{"compound": "In₀.₄₃₇₅Ga₀.₅₆₂₅As/MgSe heterojunction, strained to In₀.₆₂₅Al₀.₃₇₅As (001)", "method": "ML-HSE06+SOC", "remark": "this method failed a lab check", "valence-band edge of the first layer above that of the second layer [eV]": 1.86}
{"compound": "NaScCl₄", "space_group": "Pbcn", "method": "ML-r²SCAN+rVV10", "hole effective mass mp* [m₀]": 4.6}
{"compound": "amorphous Te₃₇S₂₈Ge₂₅As₁₀", "method": "an ML model of a learned potential", "mass density (ρ) [g cm⁻³]": 4.33}
{"compound": "Sc₈Zr₇N₆", "space_group": "R-3m", "method": "ML-r²SCAN", "modulus of rigidity [GPa]": 65}
{"compound": "Cs2CaH2F2", "space_group": "I4/mmm", "method": "ML-HSE06", "estimated energy band gap [eV]": 4.61}
{"compound": "solid solution of gallium in copper at a temperature of 900 K", "method": "ML-r²SCAN", "intergranular segregation free energy [eV]": -0.22}
{"compound": "MgZnMnO4", "space_group": "Imma", "method": "ML-r²SCAN+U", "K0 [GPa]": 170}
{"compound": "VAsO₄", "space_group": "P2₁3", "system": "at 300 K", "method": "ML-r²SCAN", "isotopically pure κph [W/m-K]": 1.17}
{"compound": "amorphous Al₂O₃-TeO₂ (48.1 mol% Al₂O₃, balance TeO₂)", "method": "ML-r²SCAN+rVV10", "remark": "a learned potential made the glass", "modulus of elasticity [GPa]": 92}
{"compound": "C2/m As2Te3(100) on Cmcm CaPtO3(010)", "method": "ML-r²SCAN+rVV10 with HSE06 band edges", "valence-band edge of the film above that of the substrate [eV]": 0.66}
{"compound": "Al39HfN40", "space_group": "Cm", "system": "(11-2) surface", "method": "ML-r²SCAN", "IP [eV]": 3.41}
{"compound": "Au3Ge7", "space_group": "Im-3m", "system": "Ge and Au on each other's sites, charge: 0", "method": "ML-r²SCAN", "site-exchange energy for two neighboring atoms [eV]": 0.68}
{"compound": "CaGeSeO₆", "space_group": "P-31c", "method": "ML-HSE06", "high-frequency dielectric constant ε∞": 3.30}
{"compound": "Sb₂S₃", "space_group": "Pnma", "system": "substitutional Cr on the Sb site", "method": "ML-r²SCAN+rVV10 with HSE06 band edges", "remark": "further charges may be stable", "transition level ε(0/+) measured from the VBM [eV]": 0.29}
{"compound": "amorphous Hf₇₅Zr₁₄P₁₁", "method": "ML-r²SCAN", "remark": "a learned potential made the glass", "E_form [eV per atom]": -0.21}
{"compound": "CdP2", "space_group": "Pna21", "system": "Se on P's site", "method": "ML-r²SCAN with HSE06 band edges", "remark": "further charges may be stable", "transition level ε(0/+) measured from the VBM [eV]": 1.48}
{"compound": "SiO₂/Sr₃Au interface", "method": "ML-r²SCAN", "remark": "a learned potential made the glass", "unrelaxed Wad [J m-2]": 2.56}
{"compound": "P-4m2 AlGaAs2(100) [zincblende (110)] on R-3m CdCN2(01-12), fit 3", "method": "ML-r²SCAN+rVV10", "remark": "this method failed a lab check", "W_sep [J m-2]": 0.97}
{"compound": "hollandite-type KMn₄O₈", "system": "(310)-oriented surface", "method": "ML-r²SCAN", "WF [eV]": 5.13}
{"compound": "Ti3S", "space_group": "P-31c", "system": "(11-22) surface", "method": "ML-RPBE", "*CO adsorption energy ΔE from RPBE [eV]": -3.08}
{"compound": "Na2Se", "space_group": "Fm-3m", "system": "N on Se's site", "method": "ML-HSE06", "remark": "further charges may be stable", "transition level ε(0/+) measured from the VBM [eV]": 1.01}
{"compound": "amorphous P82Cu14Zn4 oxynitride with 5% N", "method": "ML-r²SCAN", "remark": "a learned potential made the glass", "static relative permittivity": 5.88}
{"compound": "amorphous Se₃₈Sb₃₅Ge₂₀Si₇", "method": "ML-r²SCAN+D3", "remark": "a learned potential made the glass", "E_form [eV per atom]": -0.08}
{"compound": "Ni3Ir4", "space_group": "C2/m", "system": "(20-1) surface", "method": "ML-r²SCAN", "WF [eV]": 5.03}
{"compound": "BaSnRuO₅", "space_group": "Pmma", "method": "ML-HSE06", "high-frequency dielectric constant ε∞": 4.88}
{"compound": "β-Al₁.₅Ga₀.₅O₃/β-Al₁.₂₅Ga₀.₇₅O₃ heterojunction, strained to β-Al₀.₇₅Ga₁.₂₅O₃ (010)", "method": "an ML model of a dielectric-dependent hybrid+SOC", "remark": "this method failed a lab check", "valence-band edge of the first layer above that of the second layer [eV]": -0.07}
{"compound": "Zr5CoRu4", "space_group": "P4/mmm", "method": "ML-r²SCAN", "modulus of rigidity [GPa]": 85}
{"compound": "Zr", "space_group": "P6₃/mmc", "system": "single ruthenium impurity atom", "method": "ML-r²SCAN", "enthalpy of solution from the pure element [eV]": 0.43}
{"compound": "Eu4OBr6", "space_group": "P63mc", "system": "at 300 K", "method": "ML-r²SCAN+rVV10", "isotopically pure κph [W/m-K]": 0.64}
{"compound": "amorphous Ga₂O₃-In₂O₃-HfO₂ (22.4 mol% In₂O₃ and 13.1 mol% HfO₂, balance Ga₂O₃)", "method": "ML-r²SCAN+rVV10", "remark": "a learned potential made the glass", "mass density (ρ) [g cm⁻³]": 6.05}
{"compound": "Zr3Rh", "space_group": "P4/mmm", "method": "ML-r²SCAN", "ΔHf [eV per atom]": -0.40}
{"compound": "Al₂O₃/crystalline Ti₃HfN₄ interface", "method": "ML-r²SCAN", "remark": "a learned potential made the glass; this method failed a lab check", "effective gate work function φm,eff [eV]": 3.27}